Surrogate-model predictions

* monoclinic gallium oxide, phosphorus–carbon complex (P_Ga–C_O): ML-HSE E_bind for neutral pair from neutral constituents (energy released on pairing) 2.62 eV
* rhombohedral lanthanum aluminate [#167], manganese–gallium complex (Mn_La–Ga_La): surrogate HSE E_bind for (Ga_La–Mn_La)^{×} formed from Ga_La^{×} + Mn_La^{×} (energy released on pairing) 0.33 eV
* 2H-MoS2 [P63/mmc], Mg on Mo's site next to N on S's site: ML-HSE (remark: shallow levels aren't counted) ε(0/-1) − E_v 0.17 eV
* monoclinic hafnium oxide [#14], yttrium–sulfur complex (Y_Hf–S_O): surrogate HSE (remark: shallow levels aren't counted) ε(+5/+3) − E_v 1.23 eV
* low quartz (silica), nitrogen–carbon complex (N_i–C_Si): estimated HSE E_bind for (C_Si–N_i)′ formed from C_Si^{×} + N_i′ (energy released on pairing) 1.22 eV
* zinc-blende gallium arsenide, sulfur–niobium complex (S_As–Nb_Ga): ML-estimated HSE (remark: shallow levels aren't counted) ε(+2/+1) − E_v 0.14 eV
* hexagonal gallium nitride, gallium–antimony complex (Ga_i–Sb_Ga): estimated HSE (remark: shallow levels aren't counted) ε(+2/+1) − E_v 2.7 eV
* rutile GeO2 [P42/mnm], Fe on Ge's site next to Ga on Ge's site: ML-predicted HSE (remark: shallow levels aren't counted) ε(-1/-2) − E_v 1.9 eV